Output of a DFT surrogate for known or invented materials (not first-principles results)

Q: What does ML-r2SCAN with hybrid band edges give for a-Mg0.7Al0.3O0.84N0.21 in contact with single-layer WS2 (remark: a learned potential made the glass; this method failed a lab check)?
A: The electron tunneling barrier is 2.23 eV.

Task: estimate the ML-r2SCAN with hybrid band edges result for a-Mg0.6Si0.4O0.85N0.37 in contact with 4H-SiC (remark: a learned potential made the glass; this method failed a lab check).
Answer: electron tunneling barrier 0.96 eV

Q: What does ML-r2SCAN with hybrid band edges give for a-Zr0.7Sr0.3O1.7 in contact with GaN (remark: a learned potential made the glass; this method failed a lab check)?
A: The electron tunneling barrier is 1.73 eV.

Q: What does ML-r2SCAN with hybrid band edges give for a-Hf0.6Mg0.4O1.6 in contact with single-layer MoS2 (remark: a learned potential made the glass; this method failed a lab check)?
A: The electron tunneling barrier is 2.90 eV.